# Surrogate-model predictions for real and hypothetical materials

According to ML-r2SCAN, neutral $\mathrm{V_{S}}$ in KHg$_{2}$AsPb$_{2}$S$_{4}$ [P2$_{1}$] (under sulfur-rich conditions) has a formation energy E$_{f}$ of 1.23 eV.
According to ML-r2SCAN, a (010) slab of Ra$_{2}$ScAl$_{3}$CuO$_{9}$ [C2/c] has a surface energy of 1.20 J/m2.
According to ML-r2SCAN with HSE06 band edges, $\mathrm{Hf_{Y}}$ in SrYF$_{5}$ [C2/c] (remark: further charges may be stable) has a (+1/0) CTL above the VBM of 8.01 eV.
At the ML-r2SCAN+rVV10 level, NbPo$_{2}$Br$_{6}$ [P$\bar{6}$2m] shows an effective hole mass of 4.5 m0.
According to ML-r2SCAN with HSE06's shift, amorphous arsenic-antimony-tellurium-selenium (4 at.% As, 24 at.% Sb, 15 at.% Te and 57 at.% Se) (remark: a learned potential made the glass; this method failed a lab check) has a predicted E$_{g}$ (Tauc) of 1.02 eV.
At the ML-r2SCAN+rVV10 level, C$_{6}$H$_{10}$S$_{2}$ [P2$_{1}$/c] shows a heat of formation of -0.08 eV atom⁻¹.
At the ML-r2SCAN+rVV10 with HSE06 band edges level, Nb(110) on PbF2(111) (fluorite structure) shows a φ$_{Bn}$ of 2.18 eV.
According to ML-r2SCAN, W with Ta in solid solution (700 K) has a grain boundary segregation free energy of -0.20 eV.
According to ML-HSE06 + spin-orbit coupling, ZnS0.625Te0.375/InAs on GaAs(001) (remark: this method failed a lab check) has a conduction band offset ΔE$_{c}$ (positive if lower in ZnS$_{0.625}$Te$_{0.375}$) of -0.96 eV.
According to ML-r2SCAN, Y$_{10}$Sc$_{3}$As$_{2}$Pd$_{4}$Rh$_{3}$ [C2/m] has an intraband plasma frequency of 1.88 eV.
At the ML-r2SCAN level, a-Si$_{36.7}$Ca$_{3.6}$O$_{25.1}$N$_{34.6}$ (remark: a learned potential made the glass) shows an ε(0) of 7.6.
At the ML-PBEsol level, YMoN$_{2}$ [P6$_{3}$/mmc] shows a bulk modulus B$_{0}$ of 246 GPa.
At the ML-r2SCAN level, Ta$_{4}$SiP [P4/mcc] shows a bulk modulus B$_{0}$ of 235 GPa.
At the ML-r2SCAN with HSE06 band edges level, $\mathrm{In_{Hf}}$ in HfZr$_{3}$O$_{8}$ [P1] (remark: further charges may be stable) shows a (0/-1) CTL above the VBM of 0.84 eV.
At the ML model of a learned potential level, amorphous Y44As24Mg23Ta9 oxide shows a dens. of 4.91 g cm⁻³.
At the ML-r2SCAN level, TiMoGa [I4/mmm] shows a bulk modulus B$_{0}$ of 163 GPa.
At the ML-r2SCAN+U level, Zn$_{4}$OF$_{8}$ [Cc] shows a shear elastic modulus of 26.8 GPa.
According to ML-r2SCAN+rVV10, a film of Yb$_{3}$Si$_{5}$ (10$\bar{1}$0) [P$\bar{6}$2m] on Li$_{2}$CeP$_{2}$ (0001) [P$\bar{3}$m1] (remark: this method failed a lab check) has a work of separation W$_{sep}$ of 1.27 J/m2.
According to ML-r2SCAN, SrGaBi$_{4}$ [I4/mcm] has a heat of formation of -0.27 eV atom⁻¹.
At the ML-r2SCAN+rVV10 with HSE06 band edges level, monolayer BiOBr on Ta2Se (remark: this method failed a lab check) shows a φ$_{Bn}$ of -0.41 eV.
At the ML-r2SCAN level, a (110) slab of Cu$_{7}$La [P4/mmm] shows a vacuum work function of 3.37 eV.
At the ML-r2SCAN+rVV10 level, C7H5NO5 [P21/c] shows a shear elastic modulus of 8.3 GPa.
At the ML-r2SCAN level, an amorphous SiO$_{2}$–HfO$_{2}$ dielectric stack incorporating a layer of Po–Sm–O with cation fractions of 50% Po and 50% Sm (remark: a learned potential made the glass; this method failed a lab check; the HfO2 is largely crystalline) shows a Vth change of -0.759 V.
At the ML-r2SCAN with HSE06 band edges level, Si vacancy in NaBiSi2O6 [C2/c] (in the growth that favours it most) (remark: further charges may be stable) shows an energy of defect formation with the Fermi level at the gap centre of 2.32 eV.